Machine-learning estimates, not calculations

| Crystal | Symmetry | Case | Method | Remark | Result |
|---|---|---|---|---|---|
| C-type scandium oxide | - | H–Mn defect pair (H_i–Mn_Sc) | estimated DFT-HSE06 | - | binding energy (Mn_Sc′ + H_i• → (Mn_Sc-H_i)×, positive = bound) 0.65 eV |
| diamond cubic silicon | - | K–As defect pair (K_i–As_Si) | ML-DFT-HSE06 | shallow levels aren't counted | (+2/0) transition level below the conduction band 0.22 eV |
| rutile germanium dioxide | P4_2/mnm, no. 136 | S–Cu defect pair (S_O–Cu_Ge) | ML-DFT-HSE06 | shallow levels aren't counted | (+3/+2) triple donor level above the valence band 1.02 eV |
| c-boron nitride | - | Mo–C defect pair (Mo_B–C_B) | ML-predicted DFT-HSE06 | shallow levels aren't counted | (0/-1) acceptor level below the conduction band 0.91 eV |